A fitted model's guesses for materials that may not exist.

Q: What does ML-r2SCAN+rVV10 give for Sn(100) on MgF2(100) (rutile structure) (remark: this method failed a lab check)?
A: The work of separation is 0.2 J/m².

Task: estimate the ML-r²SCAN result for the terbium lithium selenide TbLi3Se3 in R-3.
Answer: shear modulus 27 GPa

Task: estimate the ML-r²SCAN result for TiTa2Ru in Immm.
Answer: bulk modulus 215 GPa

Task: estimate the ML-r2SCAN with HSE06 band edges result for a native oxygen interstitial (O_i) in radium titanium oxide RaTiO3 in Amm2 (at the allowed chemical potentials that minimize its formation energy) (remark: further charges may be stable).
Answer: formation energy with Fermi level in mid gap 2.9 eV

Task: estimate the ML-r²SCAN result for Ba6PtIr2O12Br2 in C2/m (at 300 K).
Answer: isotopically pure lattice thermal conductivity 1.3 W/(m K)

Task: estimate the ML-r2SCAN+rVV10 result for the (001) surface of Ca3OSe2 in Immm.
Answer: ionization potential 4.7 eV

Task: estimate the ML-r²SCAN result for amorphous SiSbSe (atomic ratio Si:Sb:Se = 11:17:72) (remark: a learned potential made the glass).
Answer: static dielectric constant 13

Q: What does ML-r²SCAN give for the (01-15) surface of Sn2AsP in R-3m?
A: The surface energy is 0.5 J/m².

Q: What does ML-r2SCAN with HSE06 band edges give for oxygen-site fluorine (F_O) in monteponite (cadmium oxide) (remark: further charges may be stable)?
A: The transition level above valence band (+1/0) is 0.9 eV.

Task: estimate the ML-r²SCAN result for amorphous Sn15.6Zn9.1Zr6.5Hf5.1O63.6 (remark: a learned potential made the glass).
Answer: static dielectric constant 17

Q: What does ML-HSE06 + spin-orbit coupling give for an In0.625Al0.375As0.625Sb0.375/Hg0.125Zn0.875Se0.3125Te0.6875 heterostructure on a (001) InP substrate (remark: this method failed a lab check)?
A: The electron barrier from the first layer into the second is 0.3 eV.

Task: estimate the ML-r2SCAN+rVV10 result for Cr5B3(001) (I4/mcm) covered by NiB(111) (Cmcm) (remark: this method failed a lab check).
Answer: work of separation 5.3 J/m²